Estimates for ideal, clean interfaces

Q: What does ML-estimated r²SCAN+rVV10 give for tetragonal NbP(001) on orthorhombic InBr(010) (remark: this method failed a lab check: work of separation)?
A: The work of separation (WoS) is 1.7 J m⁻².

Task: estimate the ML-estimated r²SCAN+rVV10 result for trigonal Sc2C(01-11) on cubic V3Si(100).
Answer: work of separation (WoS) 3.1 J m⁻²

Q: What does ML-estimated r²SCAN+rVV10 give for CsCl-type ThTe(111) on orthorhombic Cu3Sn(100)?
A: The work of separation (WoS) is 2.2 J m⁻².

Task: estimate the ML-estimated r²SCAN+rVV10 result for cubic ZrRh3(111) on fcc Rh(111).
Answer: work of separation (WoS) 5.2 J m⁻²

Task: estimate the ML-estimated r²SCAN+rVV10 result for Pm-3n V3Sn(100) on Pm-3m NiAl(111).
Answer: work of separation (WoS) 3.9 J m⁻²

Q: What does ML-estimated r²SCAN+rVV10 give for cubic LaSn3(110) on WC-type MoP(10-10)?
A: The work of separation (WoS) is 1.9 J m⁻².

Task: estimate the ML-estimated r²SCAN+rVV10 result for cubic CoAl2O4(100) on tetragonal ZnSiAs2(100).
Answer: work of separation (WoS) 1.4 J m⁻²

Q: What does ML-estimated r²SCAN+rVV10 give for rhombohedral B13C2(0001) on orthorhombic LaGaO3(110) (remark: this method failed a lab check: work of separation)?
A: The work of separation (WoS) is 3.6 J m⁻².

Q: What does ML-estimated r²SCAN+rVV10 give for tetragonal CoSn2(110) on tetragonal SnO(001) (remark: this method failed a lab check: work of separation)?
A: The work of separation (WoS) is 0.5 J m⁻².

Q: What does ML-estimated r²SCAN+rVV10 give for Pm-3m HoTl(111) on Pnma BaSi2O5(100) (remark: this method failed a lab check: work of separation)?
A: The work of separation (WoS) is 1.1 J m⁻².

Q: What does ML-estimated r²SCAN+rVV10 give for tetragonal PdHg(110) on orthorhombic Ir3Si4(100)?
A: The work of separation (WoS) is 2.2 J m⁻².

Q: What does ML-estimated r²SCAN+rVV10 give for cubic Cs2GeF6(110) on cubic SnTe(110)?
A: The work of separation (WoS) is 0.3 J m⁻².

Q: What does ML-estimated r²SCAN+rVV10 give for I41md NbP(101) on P42/nmc HgI2(001) (remark: this method failed a lab check: work of separation)?
A: The work of separation (WoS) is 1.2 J m⁻².

Task: estimate the ML-estimated r²SCAN+rVV10 result for cubic K2O(111) on hexagonal K3Sb(10-10).
Answer: work of separation (WoS) 0.3 J m⁻²

Task: estimate the ML-estimated r²SCAN+rVV10 result for B2 YAg(110) on tetragonal CuInSe2(110) (remark: this method failed a lab check: work of separation).
Answer: work of separation (WoS) 1.8 J m⁻²

Task: estimate the ML-estimated r²SCAN+rVV10 result for hexagonal ZrB2(10-11) on B2 YAg(110).
Answer: work of separation (WoS) 2.7 J m⁻²